Surrogate-model predictions

* TiGa3(101) (I4/mmm)/Sm(0001) (P6_3/mmc): surrogate r2SCAN+rVV10 ideal work of separation 2.7 J/m²
* Pnma Co2Si(001) on Pm-3n Nb3Pt(100): surrogate r2SCAN+rVV10 ideal work of separation 4.67 J/m²